Estimates from a network trained on simulations for possibly hypothetical materials (not simulated directly).

| Compound | Symmetry | Method | Result |
|---|---|---|---|
| WCrMnNi | F$\bar{4}$3m | ML-r²SCAN | imaginary part of the interband dielectric function at 3 eV 25 |
| La2P3N7 | P-3m1 | ML-r²SCANh | estimated smallest direct band-gap energy E$_g$,dir 3.8 eV |